Learned estimates of DFT results for known or invented materials (not calculations).

TiTa₃P₆O₂₄ in P1; ML-r2SCAN+U; shear modulus 39.8 GPa
amorphous 92In₂O₃-8Ta₂O₅ (mol%); ML-r2SCAN+rVV10 (remark: a learned potential made the glass); density 7.06 g/cm³
amorphous 75.4In₂O₃-14ZnO-10.5GeO₂ (mol%); ML-r2SCAN+rVV10 (remark: a learned potential made the glass); Young's modulus 106 GPa
Ni-Mg-Al compound Ni₂Mg₃Al₃ in Pm; ML-r²SCAN; plasma frequency 4.95 eV
CoAlO₃ (cobalt aluminum oxide) in R-3c; ML-r2SCAN, quasi-harmonic to first order; mean linear thermal expansion at 300 K by r2SCAN 5.2 10⁻⁶/K
Sr-Hf-Ga-Cu compound Sr₂Hf₃GaCu₁₀ in Immm; ML-r²SCAN; predicted band gap 0.00 eV
Al6Si2Ag6Te7Se9 in P21/c, at 300 K; ML-r2SCAN+rVV10; isotopically pure lattice thermal conductivity 0.43 W/(m K)
CuZn₂AlSe₄ (copper zinc aluminum selenide) in I-4; ML-r²SCAN; static dielectric constant 9.4
F-terminated diamond(100)–Pt₂Sn₃ interface; ML-r2SCAN with HSE06 band edges (remark: this method failed a lab check); electron barrier 1.35 eV
I4/mmm In(101) on R-3m KNdS2(0001); ML-r2SCAN+rVV10 (remark: this method failed a lab check); work of separation 0.30 J/m²
Ge₃Se₄ in R-3m; ML-HSE06; predicted band gap 0.00 eV
GeSbS (100) in C2/m, from the bulk band edges; ML-HSE06; ionization potential 4.87 eV